Task: estimate the ML-r2SCAN+rVV10 with HSE06 band edges result for monolayer MoTe2 on HfSiS (remark: this method failed a lab check).
Answer: n-type Schottky barrier height 1.00 eV

Q: What does ML-DFT-r2SCAN give for ordered Ti<sub>0.75</sub>Hf<sub>0.25</sub>O<sub>2</sub> (P1)?
A: The static dielectric constant κ is 40.5.

Task: estimate the ML-r2SCAN with HSE06 band edges result for NiAs<sub>2</sub> in contact with 3C-SiC(110) (remark: this method failed a lab check).
Answer: n-type Schottky barrier height 0.60 eV

Q: What does an ML model of the study of adsorption in HSE06 (starting from r2SCAN's structures) give for the (104) facet of LiPu<sub>2</sub>ScTe<sub>4</sub> (I4/mmm)?
A: The H adsorption energy (HSE06) is -0.17 eV.

Task: estimate the ML-r2SCAN+rVV10 with HSE06 band edges result for Mo on S's site in Bi3Mn2SbS8 (Cm) (in the growth that favours it most) (remark: further charges may be stable).
Answer: formation energy with the Fermi level at midgap 3.85 eV

Q: What does ML-r2SCAN+rVV10 give for Ag(100) (Fm-3m) deposited on SnO<sub>2</sub>(100) (P4<sub>2</sub>/mnm) (remark: this method failed a lab check)?
A: The ideal work of separation (W<sub>sep</sub>) is 1.05 J/m².

Q: What does ML-r2SCAN with HSE06 band edges give for Ba<sub>Rb</sub> in KRbLaNbO<sub>5</sub> (P4/nmm) (remark: further charges may be stable)?
A: The ε(+/0) − E<sub>v</sub> is 4.15 eV.

Task: estimate the ML-r2SCAN with hybrid band edges result for an InSb channel with an a-Sr<sub>0.6</sub>La<sub>0.4</sub>O<sub>0.87</sub>N<sub>0.22</sub> dielectric (remark: a learned potential made the glass; this method failed a lab check).
Answer: electron tunneling barrier 1.88 eV

Q: What does ML-DFT-r2SCAN give for Sr4Ru3O10 (Cmce) (remark: without LO-TO splitting)?
A: The highest phonon wavenumber at q = 0 (without LO–TO splitting) is 721 cm^-1.

Q: What does ML-r2SCAN+rVV10 give for the interface between CuAu(101) and BeAl<sub>2</sub>O<sub>4</sub>(101) (remark: this method failed a lab check)?
A: The separation work is 0.99 J/m².

Task: estimate the ML-DFT-r2SCAN result for Mg3TaN4 (I4/mmm).
Answer: heat of formation -1.04 eV atom⁻¹

Task: estimate the ML-r2SCAN+rVV10 result for Pm-3m TmAu(111) on P-3m1 CaZn2P2(0001) (remark: this method failed a lab check).
Answer: ideal work of separation (W<sub>sep</sub>) 1.98 J/m²